# Properties predicted by machine learning for real and hypothetical materials (not simulated directly)

With ML-HSE06 hybrid DFT, we obtain for a tellurium-on-antimony antisite defect (TeSb) in monoclinic InSbTe₃ (No. 11) (remark: further charges may be stable) a charge-state transition level (0/+1) referenced to the VBM of 0.32 eV.

Calculations on a neodymium-on-cadmium substitution (NdCd) in monoclinic Cd₂Mg₂Te₃Se (No. 5) with ML-DD-RSH-CAM (remark: further charges may be stable; 4f levels left out) yield a charge-state transition level (0/+1) referenced to the VBM of 2.64 eV.

With ML-HSE06 hybrid DFT, we obtain for Al on Si's site in Os2Si3 (Pbcn) (remark: further charges may be stable) a charge-state transition level (0/+1) referenced to the VBM of 0.07 eV.

Calculations on a beryllium-on-boron antisite defect (BeB) in monoclinic Be₂B₂O₅ (No. 15) with ML-DD-RSH-CAM (remark: further charges may be stable) yield a charge-state transition level (0/+1) referenced to the VBM of 1.51 eV.

With ML-r2SCAN with HSE06 band edges, we obtain for an oxygen self-interstitial (Oᵢ) in monoclinic Al₂SrO₄ (No. 5) (remark: further charges may be stable) a charge-state transition level (0/+1) referenced to the VBM of 0.73 eV.

With ML-HSE06 hybrid DFT, we obtain for Ba on Rb's site in CsRbSr2Bi2 (P4mm) (remark: further charges may be stable) a charge-state transition level (0/+1) referenced to the VBM of 1.41 eV.

With ML-r2SCAN with HSE06 band edges, we obtain for a nitrogen-on-oxygen substitution (NO) in triclinic Ga₇InO₁₂ (No. 2) (remark: further charges may be stable) a charge-state transition level (0/+1) referenced to the VBM of 1.09 eV.

Calculations on an oxygen-on-chlorine substitution (OCl) in Suzuki phase CdNa₆Cl₈ with ML-DD-RSH-CAM (remark: further charges may be stable) yield a charge-state transition level (0/+1) referenced to the VBM of 3.48 eV.

Calculations on a beryllium self-interstitial (Beᵢ) in orthorhombic Be₃ZrHf₂O₉ (No. 36) with ML-HSE06 hybrid DFT (remark: further charges may be stable) yield a charge-state transition level (0/+1) referenced to the VBM of 5.03 eV.

With ML-r2SCAN with HSE06 band edges, we obtain for interstitial H in Ba3MnSb2O9 (C2/c) (remark: further charges may be stable) a charge-state transition level (0/+1) referenced to the VBM of 2.65 eV.

Calculations on a fluorine-site vacancy (VF) in tetragonal Zn₂NF (No. 141) with ML-r2SCAN with HSE06 band edges (remark: further charges may be stable) yield a charge-state transition level (0/+1) referenced to the VBM of 1.90 eV.

With ML-r2SCAN with HSE06 band edges, we obtain for a fluorine-on-sulfur substitution (F_S) in cubic VCu₃S₄ (No. 215) (remark: further charges may be stable) a charge-state transition level (0/+1) referenced to the VBM of 0.66 eV.

Calculations on F vacancy in SrSb2F12 (P-1) with ML-r2SCAN+rVV10 with HSE06 band edges (remark: further charges may be stable) yield a charge-state transition level (0/+1) referenced to the VBM of 4.97 eV.

Calculations on Sr on O's site in Ba9Sr3Cr3WO24 (P21/c) with ML-HSE06 hybrid DFT (remark: further charges may be stable) yield a charge-state transition level (0/+1) referenced to the VBM of 2.14 eV.

With ML-r2SCAN with HSE06 band edges, we obtain for a platinum-on-cobalt substitution (PtCo) in monoclinic CoZnNF (No. 15) (remark: further charges may be stable) a charge-state transition level (0/+1) referenced to the VBM of 0.81 eV.

Calculations on a silicon self-interstitial (Siᵢ) in monoclinic K₃Ca₄Si₂RuO₁₁ (No. 12) with ML-HSE06 hybrid DFT (remark: further charges may be stable) yield a charge-state transition level (0/+1) referenced to the VBM of 2.03 eV.